Rough figures, taken from calculations and perturbed at random

We ran approximate HSE06 on N on C's site next to a vacancy of Si in 3C-SiC (F-43m) and found that its (+/0) level relative to the valence band maximum is 0.06 eV.

We ran approximate HSE06 on a defect pair of a F substitutional on O and a F substitutional on O in alpha-quartz SiO<sub>2</sub> and found that its (2+/0) level's depth below the conduction band minimum is 4.62 eV.

We ran approximate HSE06 on a defect pair of a Sc substitutional on Hf and an interstitial Cu atom in monoclinic HfO<sub>2</sub> (P2<sub>1</sub>/c, monoclinic) and found that its association energy for neutral defects (> 0 is attractive) is 4.88 eV.